Compound & Symmetry & System & Method & Remark & Result \\
\hline
Mg2Co2Si3Se4S & P63mc & - & ML-DFT (r2SCAN) & - & ΔE(VB1–VB2) 0.00 eV \\
AlRhS3 (aluminum rhodium sulfide) & P21/m & - & ML-r2SCAN+rVV10 & - & cell volume per atom 19 Å3/atom \\
hexagonal Pt2B(0001) on a Cu3Au-type HfIr3(111) substrate & - & - & ML-r2SCAN+rVV10 & - & contact potential difference Φ(film) − Φ(substrate) 0.5 eV \\
Nb4GaTa2P & P-6m2 & - & ML-DFT (r2SCAN) & - & interband contribution to ε2 at 1.5 eV 33 \\
intermetallic CuCoGa & P4/nmm & - & ML-DFT (r2SCAN) & - & absolute DOS spin polarization at EF 1 % \\
intermetallic Pt5In3 & Cmmm & - & ML-DFT (r2SCAN) & - & cell volume per atom 17 Å3/atom \\
Hf2Zr3InFeC5 & P3m1 & - & ML-DFT (r2SCAN) & - & interband contribution to ε2 at 5 eV 9 \\
Zr2Nb12Al2Pt3W10 & I41md & - & ML-DFT (r2SCAN) & - & bandwidth of hyperbolic dispersion 0.00 eV \\
Hg2P3Cl & C2/c & O on Cl's site, in the growth that favours it most & ML-r2SCAN with HSE06 band edges & further charges may be stable & E_f(q = +2, EF = E_VBM) 1.0 eV \\
ZnBe3Se4 (zinc beryllium selenide) & P-43m & Pt_Se, in the growth that favours it most & ML-r2SCAN with HSE06 band edges & further charges may be stable & E_f(q = -1, EF = E_VBM) 4.5 eV \\
LaPd6Si3 & P4212 & - & ML-DFT (r2SCAN) & - & cell volume per atom 16 Å3/atom \\
intermetallic BaSr2Ca3 & P4/mmm & - & ML-DFT (r2SCAN) & - & Poisson ratio 0.29 \\
PbYAuS3 (lead yttrium gold sulfide) & Amm2 & - & ML-r2SCAN+SOC & - & conduction band spin splitting parameter αc 0.851 eV Å \\
SrLa(BO3)2 & P31m & - & ML-DFT (r2SCAN) & - & vibrational free energy F_vib at T = 100 K 80 meV/atom \\
BaGaTaO5 (barium gallium tantalum oxide) & C2/c & - & ML-DFT (r2SCAN) & - & band-gap shift per unit pressure 28 meV/GPa \\
ZnScON & Pca21 & - & ML-DFT (r2SCAN) & - & electron polaron binding energy Ep 83 meV \\
Sc5Si3Ag5Rh2 & P63/mmc & - & ML-r2SCAN+rVV10 & - & interband contribution to ε2 at 1 eV 31 \\
Zr11V6GaRe2Rh2 & Imm2 & - & ML-DFT (r2SCAN) & - & estimated band gap in the presence of spin-orbit coupling 0.0 eV \\
CaYMg3Ga5Pt & Fmmm & - & ML-DFT (r2SCAN) & - & resistivity–mean free path product along the best axis 15 ×10⁻¹⁶ Ω m² \\
CrTi3(VO4)6 & R3 & - & ML-hybrid DFT (HSE06) & - & net spin moment 0.00 μ_B/atom \\
BaMg(SeO4)2 & R-3 & - & ML-DFT (r2SCAN) & - & ΔE(VB1–VB2) 0.00 eV \\
Sr2YSbO6 & R3 & - & ML-DFT (r2SCAN) & - & average ħω_LO 60 meV \\
NaZn2S2 & P-3m1 & - & ML-hybrid DFT (HSE06) & - & electronic dipole polarizability 14 Å³ per formula unit \\
Ga2InSn & P21/m & - & ML-DFT (r2SCAN) & - & absorption cross section per unit volume of a small sphere in water from 400 to 700 nm 4.5 μm²/μm³ \\
intermetallic Sr2Pt3AgAl4 & P-4m2 & - & ML-DFT (r2SCAN) & - & longitudinal wave velocity 4.0 km s⁻¹ \\
Ta4Ga2CN & P3 & - & ML-DFT (r2SCAN) & - & Young's modulus 308 GPa \\
Ba2HgBr6 & C2/m & - & ML-r2SCAN+rVV10 shifted to the HSE06 gap & - & ideal solar conversion efficiency of a 0.5 micron thick PV cell without phonon-assisted absorption 2 % \\
RbGaTe2 (rubidium gallium telluride) & C2/c & at 300 K & ML-r2SCAN+rVV10 & - & 100 × τ_4ph⁻¹/τ_total⁻¹ for heat-carrying modes 14 \\
Sr3Ni2Si4O14 & C2/c & - & ML-r2SCAN+U shifted to the HSE06 gap & - & direct absorption edge (α = 10 μm⁻¹) 3.1 eV \\
ZrGeTe4 & Cmc21 & Al on Ge's site & ML-r2SCAN+rVV10, against HSE06's band edges & - & ionisation energy of the defect's deepest level with respect to the closer band edge 0.17 eV \\
TmSc3O6 & I212121 & at 300 K & ML-DFT (r2SCAN) & - & heat-capacity-weighted mean anharmonic linewidth relative to frequency (%) 1.5 \\
intermetallic SnNi2Ir & Imma & - & ML-DFT (r2SCAN) & - & largest atom-resolved magnetic moment 0.5 Bohr magnetons \\